Estimated by a model fitted to DFT

Formula; Symmetry; System; Functional; Result
monoclinic O₂Zr; -; Lu_Zr-Lu_Zr pair; ML-predicted hybrid DFT (HSE06); Eb (Lu_Zr⁰ + Lu_Zr⁺ -> (Lu_Zr-Lu_Zr)⁺, energy released on pairing) 1.27 eV
3C-CSi; F4̄3m; Ge_Si-Beᵢ pair; ML-predicted hybrid DFT (HSE06); Eb (Ge_Si⁰ + Beᵢ²⁺ -> (Ge_Si-Beᵢ)²⁺, energy released on pairing) 0.13 eV
alpha-Al₂O₃; R3̄c; Si_Al-Cuᵢ pair; estimated hybrid DFT (HSE06); Eb (Fermi level at the conduction band minimum, energy released on pairing) 1.58 eV
wurtzite GaN; -; F_N-Nᵢ pair; surrogate hybrid DFT (HSE06); Eb (F_N²⁺ + Nᵢ⁻ -> (F_N-Nᵢ)⁺, energy released on pairing) 3.03 eV
α-quartz O₂Si; P3₂21; Ge_Si-Liᵢ pair; ML-hybrid DFT (HSE06); Eb (Ge_Si⁰ + Liᵢ⁻ -> (Ge_Si-Liᵢ)⁻, energy released on pairing) 2.65 eV
β-N₄Si₃; P6₃/m; Lu_Si-Mg_Si pair; surrogate hybrid DFT (HSE06); Eb (Fermi level at the conduction band minimum, energy released on pairing) -1.23 eV
monoclinic HfO₂; P2₁/c; Coᵢ-Hᵢ pair; ML-predicted hybrid DFT (HSE06); Eb (Fermi level in the middle of the gap, energy released on pairing) -0.01 eV
diamond-cubic Ge; -; Zn_Ge-Zr_Ge pair; surrogate hybrid DFT (HSE06); Eb (Fermi level at the valence band maximum, energy released on pairing) 0.41 eV
β-Ga₂O₃; -; Mo_Ga-Ti_Ga pair; ML-hybrid DFT (HSE06); Eb (Mo_Ga²⁺ + Ti_Ga⁺ -> (Mo_Ga-Ti_Ga)³⁺, energy released on pairing) -0.69 eV